Q: What does ML-r²SCAN give for ScCeAg2O2Te2 [P4mm, No. 99]?
A: The effective mass of electrons is 3.6 mₑ.

Q: What does ML-r²SCAN give for Rb2HfTe3O12 [R-3m, No. 166]?
A: The effective mass of electrons is 0.45 mₑ.

Task: estimate the ML-r²SCAN result for BPtMoO6 [P42nm].
Answer: effective mass of electrons 2.09 mₑ

Q: What does ML-r2SCAN+rVV10 give for H10Se6S4N6Cl2O [R-3m, No. 166]?
A: The effective mass of electrons is 1.24 mₑ.

Q: What does ML-r2SCAN+rVV10 give for B4H3N5 [P21/c, No. 14]?
A: The effective mass of electrons is 1.30 mₑ.

Q: What does ML-r²SCAN give for GeZnOSe [Pnma]?
A: The effective mass of electrons is 0.55 mₑ.

Task: estimate the ML-r2SCAN+rVV10 result for the cesium lanthanum zinc chloride CsLaZnCl6 [P-31c, No. 163].
Answer: effective mass of electrons 7.6 mₑ

Task: estimate the ML-r2SCAN+rVV10 result for H3AsO3 [Pna21].
Answer: effective mass of electrons 1.58 mₑ

Task: estimate the ML-r²SCAN result for MgAl4CrTe2O14 [P21/m, No. 11].
Answer: effective mass of electrons 8.4 mₑ

Task: estimate the ML-r2SCAN+rVV10 result for the sodium vanadium chloride Na2VCl6 [P-3, No. 147].
Answer: effective mass of electrons 5.0 mₑ

Task: estimate the ML-r²SCAN result for the cesium palladium cobalt oxide Cs2PdCoO6 [P-3m1, No. 164].
Answer: effective mass of electrons 11.3 mₑ

Task: estimate the ML-r²SCAN result for SrFe8In4V2O24 [P-3m1, No. 164].
Answer: effective mass of electrons 5.3 mₑ